Approximate values from a learned model for materials that may not exist (not calculations).

| compound | space group | theory | result |
|---|---|---|---|
| Bi(0001) on CaO(001) (rock salt structure) | - | ML-r2SCAN+rVV10 with HSE06 band edges | n-type barrier height 3.65 eV |
| Tl2HgAlO4 | P3m1, trigonal | ML-r2SCAN | modulus of rigidity (G) 21.5 GPa |